amorphous Si84Y16 oxynitride with 58% N was studied in ML-r²SCAN (remark: a learned potential made the glass), where its static dielectric constant equals 9.1.
Within ML-r²SCAN, melt-quenched amorphous Ga10Se59Zr31 (remark: a learned potential made the glass) is found to have a static dielectric constant of 20.4.
Within ML-r²SCAN, amorphous Nb86Al14 oxynitride with 35% N (remark: a learned potential made the glass) is found to have a static dielectric constant of 26.9.
melt-quenched amorphous Si0.76Y0.24OxNy (N/(N+O) = 0.5) was studied in ML-r²SCAN (remark: a learned potential made the glass), where its static dielectric constant equals 10.0.
melt-quenched amorphous As62Sb25Si13 was studied in ML-r²SCAN (remark: a learned potential made the glass), where its static dielectric constant equals 21.0.
Within ML-r²SCAN, melt-quenched amorphous Ta2O5-SiO2-HfO2 (34.8 mol% HfO2 and 29 mol% Ta2O5, balance SiO2) (remark: a learned potential made the glass) is found to have a static dielectric constant of 12.1.
Within ML-r²SCAN, amorphous Sn66Hf34 oxide (remark: a learned potential made the glass) is found to have a static dielectric constant of 15.8.
Within ML-r²SCAN, melt-quenched amorphous Hf0.76Ge0.24OxNy (N/(N+O) = 0.49) (remark: a learned potential made the glass) is found to have a static dielectric constant of 21.3.